ML-DFT (r2SCAN) gives AlSe₆Y₃ [Pmm2, no. 25] an electronic permittivity by r2SCAN of 6.48.

ML-hybrid DFT (HSE06) gives HfNiO₁₀Sn₂SrV [R-3, no. 148] an electronic permittivity of 4.20.

ML-hybrid DFT (HSE06) predicts that O₆RaSbTa [P-31c, no. 163] has an electronic permittivity of 3.36.

ML-DFT (r2SCAN) gives Mg5P2Te2 [P-3m1] an electronic permittivity by r2SCAN of 7.68.

ML-hybrid DFT (HSE06) gives Ag₂HfRb₂S₄ [C222, no. 21] an electronic permittivity of 4.21.

ML-DFT (r2SCAN) predicts that As₈Ge₂SbTe₆Y [P3, no. 143] has an electronic permittivity by r2SCAN of 11.8.

ML-r2SCAN+U and HSE06 predicts that huntite-type B₄Fe₃GdO₁₂ has an electronic permittivity of 3.86.

ML-r2SCAN and r2SCAN+rVV10 gives Ga₇Hg₄InO₁₆ [C2/m, no. 12] an electronic permittivity of 4.68.

ML-hybrid DFT (HSE06) predicts that Ca₂O₄Si [Fddd, no. 70] has an electronic permittivity of 2.80.

ML-DFT (r2SCAN) predicts that Ga2GeS4 [R-3m] has an electronic permittivity by r2SCAN of 7.43.

ML-r2SCAN and r2SCAN+rVV10 gives Ag₄S₄Ti [I-42m, no. 121] an electronic permittivity of 7.15.

ML-hybrid DFT (HSE06) gives BaF₃S₂ [P-1, no. 2] an electronic permittivity of 2.91.

ML-hybrid DFT (HSE06) gives K2ZnTcB2O8 [Imma] an electronic permittivity of 3.31.

ML-DFT (r2SCAN) gives HfO₇P₂ [C2/c, no. 15] an electronic permittivity by r2SCAN of 2.83.

ML-DFT (r2SCAN) predicts that BeSb₂Se₄ [Fd-3m, no. 227] has an electronic permittivity by r2SCAN of 13.4.

ML-r2SCAN0 predicts that K₃O₅Re [P3₁21, no. 152] has an electronic permittivity of 2.57.